Crystal	Symmetry	Case	Method	Remark	Result
MgHg2Te3	Cc	H interstitial defect (H_i)	an ML model of the study of a defect (r2SCAN+rVV10, against HSE06's band edges)	further charges may be stable	defect formation energy E_f (EF at midgap, most favorable chemical potentials) 1.5 eV
CdO	Fm-3m	Li on Cd's site, in the growth that favours it most	ML-r2SCAN with HSE06 band edges	further charges may be stable	formation energy ΔEf with the Fermi level at the center of the bandgap 1.4 eV
KBaBiWO6	P21/m	Cl on O's site	an ML model of the study of a defect (r2SCAN, against HSE06's band edges)	further charges may be stable	defect formation energy E_f (EF at midgap, most favorable chemical potentials) 1.5 eV
ordered In0.5Al1.5O3	R-3	In interstitial (In_i), in the growth that favours it most	ML-r2SCAN with HSE06 band edges	further charges may be stable	formation energy ΔEf with the Fermi level at the center of the bandgap 5.0 eV
GeS	Pnma	B on Ge's site, in the growth that favours it most	ML-r2SCAN+rVV10 with HSE06 band edges	further charges may be stable	formation energy ΔEf with the Fermi level at the center of the bandgap 1.9 eV
FeThTe	F-43m	substitutional Br on the Te site (BrTe), in the growth that favours it most	ML-r2SCAN with HSE06 band edges	further charges may be stable	formation energy ΔEf with the Fermi level at the center of the bandgap 1.4 eV
CaLu2TiO6	R3	substitutional Sr on the Lu site (SrLu), in the growth that favours it most	ML-r2SCAN with HSE06 band edges	further charges may be stable	formation energy ΔEf with the Fermi level at the center of the bandgap 0.4 eV
BaCu2GeO4	I-42d	substitutional Cr on the Cu site (CrCu), in the growth that favours it most	ML-r2SCAN+rVV10 with HSE06 band edges	further charges may be stable	formation energy ΔEf with the Fermi level at the center of the bandgap 3.1 eV
LiCuO	I4/mmm	substitutional Zn on the Cu site (ZnCu), in the growth that favours it most	ML-r2SCAN with HSE06 band edges	further charges may be stable	formation energy ΔEf with the Fermi level at the center of the bandgap 1.6 eV
TiO2	P42/mnm	substitutional N on the O site (NO), in the growth that favours it most	ML-r2SCAN with HSE06 band edges	further charges may be stable	formation energy ΔEf with the Fermi level at the center of the bandgap 2.1 eV
MnAsSe	Pca21	Mn-site vacancy (VMn), in the growth that favours it most	ML-r2SCAN with HSE06 band edges	further charges may be stable	formation energy ΔEf with the Fermi level at the center of the bandgap 0.8 eV
ordered Cs0.5K1.5CdPb	Pm	substitutional Se on the K site (SeK), in the growth that favours it most	ML-r2SCAN with HSE06 band edges	further charges may be stable	formation energy ΔEf with the Fermi level at the center of the bandgap 1.4 eV